# Values estimated by a neural network for materials that may not exist (not simulated directly)

We ran ML-DFT-r2SCAN on RbCa(BH<sub>4</sub>)<sub>3</sub> (Pna2<sub>1</sub>) and found that its hole mass (along c) is 6 m_e.
When Fr<sub>3</sub>Ga<sub>3</sub>Pb<sub>4</sub>OF<sub>20</sub> (I4mm) is calculated with ML-DFT-r2SCAN, the hole mass (along c) is 17 m_e.
When RbZnRhTe3 (Cmcm) is calculated with ML-r2SCAN+rVV10, the hole mass (along c) is 0.8 m_e.
We ran ML-r2SCAN+rVV10 on Cs<sub>2</sub>(OH)Cl (P2<sub>1</sub>/m) and found that its hole mass (along c) is 11 m_e.
We ran ML-DFT-r2SCAN on La<sub>5</sub>Mg<sub>3</sub>N<sub>7</sub> (P3<sub>1</sub>) and found that its hole mass (along c) is 2.5 m_e.
We ran ML-r2SCAN+U on Li<sub>6</sub>Mg<sub>3</sub>CrGe<sub>2</sub>O<sub>12</sub> (Pm) and found that its hole mass (along c) is 16 m_e.
When Cs2U3SiO12 (P2/m) is calculated with ML-DFT-r2SCAN, the hole mass (along c) is 3 m_e.
When Rb<sub>3</sub>NbS<sub>2</sub>Se<sub>2</sub> (Fmm2) is calculated with ML-r2SCAN+rVV10, the hole mass (along c) is 2.7 m_e.
We ran ML-DFT-r2SCAN on Lu<sub>9</sub>CdGa<sub>3</sub>PbS<sub>20</sub> (Cmc2<sub>1</sub>) and found that its hole mass (along c) is 3 m_e.
We ran ML-DFT-r2SCAN on K<sub>2</sub>Pt(CN)<sub>4</sub>Br<sub>2</sub> (P2<sub>1</sub>/c) and found that its hole mass (along c) is 1.8 m_e.
When CaUBr<sub>6</sub> (C2/c) is calculated with ML-r2SCAN+rVV10, the hole mass (along c) is 14 m_e.
When NaLu<sub>3</sub>Si<sub>2</sub>O<sub>9</sub> (P2<sub>1</sub>/c) is calculated with ML-DFT-r2SCAN, the hole mass (along c) is 5 m_e.
We ran ML-r2SCAN+rVV10 on Rb2K5O2Cl3 (I4/mmm) and found that its hole mass (along c) is 9 m_e.
We ran ML-DFT-r2SCAN on BaSm<sub>2</sub>PdO<sub>5</sub> (P-3m1) and found that its hole mass (along c) is 3 m_e.
When LuBiO3 (Pnma) is calculated with ML-DFT-r2SCAN, the hole mass (along c) is 2.0 m_e.
When C<sub>16</sub>H<sub>16</sub>BrNO (P2<sub>1</sub>) is calculated with ML-r2SCAN+rVV10, the hole mass (along c) is 7 m_e.
When SrCaZnP<sub>2</sub> (Cmc2<sub>1</sub>) is calculated with ML-r2SCAN+rVV10, the hole mass (along c) is 0.7 m_e.
We ran ML-DFT-r2SCAN on BiCuF<sub>5</sub> (C2/c) and found that its hole mass (along c) is 2.1 m_e.
When RbAgThS<sub>3</sub> (Cmcm) is calculated with ML-r2SCAN+rVV10, the hole mass (along c) is 2.7 m_e.
We ran ML-r2SCAN+rVV10 on CsRb<sub>2</sub>BiBr<sub>6</sub> (P2<sub>1</sub>/c) and found that its hole mass (along c) is 8 m_e.
When NbAt<sub>2</sub> (P-3m1) is calculated with ML-r2SCAN+rVV10, the hole mass (along c) is 5 m_e.
When SrTa2Tl2Ag4H2O10 (R3) is calculated with ML-DFT-r2SCAN, the hole mass (along c) is 5 m_e.
We ran ML-DFT-r2SCAN on NaTcF<sub>5</sub> (C2/c) and found that its hole mass (along c) is 4 m_e.
When Fr<sub>4</sub>Ba<sub>3</sub>H<sub>10</sub> (I4/mmm) is calculated with ML-DFT-r2SCAN, the hole mass (along c) is 2.1 m_e.
When LiNpN<sub>2</sub> (Cc) is calculated with ML-DFT-r2SCAN, the hole mass (along c) is 3 m_e.
When CaGa2Se2S2 (Cccm) is calculated with ML-r2SCAN+rVV10, the hole mass (along c) is 1.0 m_e.
We ran ML-r2SCAN+rVV10 on TlAgMg<sub>2</sub>Br<sub>6</sub> (R3) and found that its hole mass (along c) is 4 m_e.
We ran ML-DFT-r2SCAN on Sr<sub>4</sub>RhSbO<sub>8</sub> (Cmmm) and found that its hole mass (along c) is 2.2 m_e.
When Ti16Sn3MoO40 (P1) is calculated with ML-DFT-r2SCAN, the hole mass (along c) is 15 m_e.
When Y<sub>2</sub>TiZnO<sub>6</sub> (Cm) is calculated with ML-r2SCAN+U, the hole mass (along c) is 2.6 m_e.
We ran ML-DFT-r2SCAN on RbPa(NbO4)2 (P-3m1) and found that its hole mass (along c) is 6 m_e.
When Ca2MnGeO6 (P21/c) is calculated with ML-r2SCAN+U, the hole mass (along c) is 2.7 m_e.